Rough figures, taken from calculations and perturbed at random.

Note on a trigonal MgAl2C2 (0001)/tetragonal SnF4 (001) heterostructure: conduction band lineup (film measured from the substrate) with approximate r²SCAN+rVV10 with HSE06 band edges is about 1.47 eV.
In this work, the conduction band lineup (film measured from the substrate) for a monoclinic HfSe3 (001)/orthorhombic BaAu2P4 (001) heterostructure at the approximate r²SCAN+rVV10 with HSE06 band edges level is about -0.1 eV.
For a trigonal Hf2N2S (0001)/rhombohedral MgAl2Se4 (0001) heterostructure, the conduction band lineup (film measured from the substrate) expected from approximate r²SCAN+rVV10 with HSE06 band edges is -0.6 eV.
The entry for a SiC (100) [F-43m]/cubic RuSe2 (100) heterostructure records the approximate r²SCAN+rVV10 with HSE06 band edges conduction band lineup (film measured from the substrate) as about 0.5 eV.
Note on a rhombohedral InSe (0001)/orthorhombic V2MoO8 (010) heterostructure: conduction band lineup (film measured from the substrate) with approximate r²SCAN+rVV10 with HSE06 band edges is 0.59 eV.
In approximate r²SCAN+rVV10 with HSE06 band edges, the conduction band lineup (film measured from the substrate) associated with a tetragonal Cu2CdGeSe4 (001)/tetragonal AlInP2 (001) [zincblende (100)] heterostructure is -1.6 eV.
Note on a cubic LaAlO3 (110)/tetragonal CdZnTe2 (100) [zincblende (110)] heterostructure: conduction band lineup (film measured from the substrate) with approximate r²SCAN+rVV10 with HSE06 band edges is about 0.4 eV.
System: a trigonal Hf2N2S (01-11)/cubic BeS (110) heterostructure; functional: approximate r²SCAN+rVV10 with HSE06 band edges; conduction band lineup (film measured from the substrate): about -1.56 eV.
